Within ML-hybrid DFT (HSE06), Na3CrO4 [Pnma] (remark: without LO-TO splitting) is found to have a top zone-centre optical mode of 899 cm^-1. Within ML-DFT (r2SCAN), NdCaPO [R-3m] (remark: without LO-TO splitting) is found to have a top zone-centre optical mode of 419 cm^-1. Within ML-r²SCAN+rVV10, triclinic C14H10ClNO3S [P-1] (remark: without LO-TO splitting) is found to have a top zone-centre optical mode of 3150 cm^-1. Zn2CoTeO6 [C2/c] was studied in ML-r²SCAN+U (remark: without LO-TO splitting), where its top zone-centre optical mode equals 718 cm^-1. Within ML-r²SCAN+rVV10, orthorhombic TbYSb4 [Cmce] (remark: without LO-TO splitting) is found to have a top zone-centre optical mode of 184 cm^-1. Within ML-r²SCAN+rVV10, monoclinic C3H10I3NO3Pb [C2] (remark: without LO-TO splitting) is found to have a top zone-centre optical mode of 3510 cm^-1. Within ML-DFT (r2SCAN), orthorhombic Ge2SiS3 [Cmc21] (remark: without LO-TO splitting) is found to have a top zone-centre optical mode of 530 cm^-1. Within ML-HSEsol, triclinic Rb4KSn8TeAt3Cl16 [P1] (remark: without LO-TO splitting) is found to have a top zone-centre optical mode of 270 cm^-1. Within ML-r²SCAN+rVV10, In2(C2H2O4)(C2O4) [P21/c] (remark: without LO-TO splitting) is found to have a top zone-centre optical mode of 3165 cm^-1. Within ML-r²SCAN+rVV10, monoclinic K2Ba3MgMn4SbAs5 [P21/c] (remark: without LO-TO splitting) is found to have a top zone-centre optical mode of 274 cm^-1. triclinic Ra2HgTl2O8·2H2O [P-1] was studied in ML-DFT (r2SCAN) (remark: without LO-TO splitting), where its top zone-centre optical mode equals 3482 cm^-1. trigonal Na2MnF6 [P-3m1] was studied in ML-r²SCAN0 (remark: without LO-TO splitting), where its top zone-centre optical mode equals 673 cm^-1. Within ML-DFT (r2SCAN), ZnBeGe2N4 [Pmn21] (remark: without LO-TO splitting) is found to have a top zone-centre optical mode of 836 cm^-1. tetragonal Na4NpO5 [I4/m] was studied in ML-DFT (r2SCAN) (remark: without LO-TO splitting), where its top zone-centre optical mode equals 629 cm^-1. monoclinic silver metaborate [Cc] was studied in ML-DFT (r2SCAN) (remark: without LO-TO splitting), where its top zone-centre optical mode equals 1475 cm^-1. tetragonal BaZr2Ge2As6O24 [I-4] was studied in ML-DFT (r2SCAN) (remark: without LO-TO splitting), where its top zone-centre optical mode equals 975 cm^-1. Within ML-r²SCAN+rVV10, RbSmSe2 [R-3m] (remark: without LO-TO splitting) is found to have a top zone-centre optical mode of 177 cm^-1. cubic manganese(VI) oxide [Pm-3m] was studied in ML-DFT (r2SCAN) (remark: without LO-TO splitting), where its top zone-centre optical mode equals 824 cm^-1. Within ML-hybrid DFT (HSE06), orthorhombic MgHf2O5 [Cmcm] (remark: without LO-TO splitting) is found to have a top zone-centre optical mode of 762 cm^-1. Within ML-DFT (r2SCAN), rhombohedral SmY3Ti4O14 [R-3m] (remark: without LO-TO splitting) is found to have a top zone-centre optical mode of 783 cm^-1. Within ML-r²SCANh, monoclinic ZnSr4(CN2)5 [P21/c] (remark: without LO-TO splitting) is found to have a top zone-centre optical mode of 2189 cm^-1. Within ML-r²SCAN+U, triclinic Cu2ZnNiO5 [P1] (remark: without LO-TO splitting) is found to have a top zone-centre optical mode of 631 cm^-1. monoclinic HgV6O11 [Cc] was studied in ML-r²SCAN+U (remark: without LO-TO splitting), where its top zone-centre optical mode equals 734 cm^-1. Within ML-r²SCAN+rVV10, orthorhombic Cu3NbO2Se2 [Cmm2] (remark: without LO-TO splitting) is found to have a top zone-centre optical mode of 699 cm^-1.